Surrogate-model predictions

At the surrogate r2SCAN+rVV10 level, CuZn(110) on LaPO4(010) (monazite structure) (remark: this method failed a lab check: a work of adhesion's change between two substrates) shows a work of interfacial separation per unit area of 0.51 J/m^2. According to surrogate r2SCAN+rVV10, P21/c As2S3(010) on Cmc21 Ge2ON2(100) has an interface separation energy of 1 J/m^2. At the surrogate r2SCAN+rVV10 level, Mo2B(001) [I4/mcm] grown on LiGa(100) [Fd-3m] shows an interface separation energy of 2.75 J/m^2. At the surrogate r2SCAN+rVV10 level, Sc5Si3(10-10) [P6_3/mcm] grown on Na2S(111) [Fm-3m] (remark: this method failed a lab check: work of separation) shows an interface separation energy of 0.92 J/m^2. At the surrogate r2SCAN+rVV10 level, Fm-3m Pd(111) on P63/mmc NbSe2(0001) shows an interface separation energy of 1.73 J/m^2. At the surrogate r2SCAN+rVV10 level, Pd3B(001) [Pnma] grown on CdP2(100) [Pna2_1] (remark: this method failed a lab check: work of separation) shows an interface separation energy of 1.72 J/m^2. At the surrogate r2SCAN+rVV10 level, YH2(111) [Fm-3m] grown on Au2O3(100) [Fdd2] (remark: this method failed a lab check: work of separation) shows an interface separation energy of 5.51 J/m^2. According to surrogate r2SCAN+rVV10, TaO2(110) [P4_2/mnm] grown on Zr5Te4(100) [I4/m] has an interface separation energy of 0.58 J/m^2.